According to ML-r2SCAN with HSE06's shift, Sn₀.₈₃Zn₀.₀₉Al₀.₀₆Ga₀.₀₂O₁.₈₇ glass (remark: a learned potential made the glass; this method failed a lab check) has a predicted band gap energy by the Tauc method of 2.26 eV. At the ML-HSE level, the Oᵢ defect in BaSi₄O₉ (space group P321, No. 150) (remark: further charges may be stable) shows an ε(+/0) − Ev of 1.34 eV. At the ML-r2SCAN with HSE06 band edges level, Cr on Zn's site in ZnSiP2 (space group I-42d) (in the growth that favours it most) (remark: further charges may be stable) shows a formation energy with the Fermi level at midgap of 0.98 eV. At the ML-r2SCAN+rVV10 with HSE06 band edges level, YF₃(111) with a TiAl(101) overlayer shows a φBn of 3.29 eV. At the ML-RPBE level, the (111) surface of Sc₂Sr₂₁Ge₆ (space group Fm3̄m, No. 225) shows a RPBE adsorption energy of OH of -2.32 eV. According to ML-r2SCAN+rVV10, monolayer PdSe2 on WSi2(110) has a work per unit area to rigidly separate the interface of 2.38 J m-2. At the ML-r²SCAN level, CsBiO₂ (space group Cc, No. 9) shows an ε∞ (r2SCAN) of 3.62. At the ML-r2SCAN+rVV10 level, Pb₀.₄₂Te₀.₄₂N₀.₁₆ glass (remark: a learned potential made the glass) shows a dens. of 7.02 g/cc.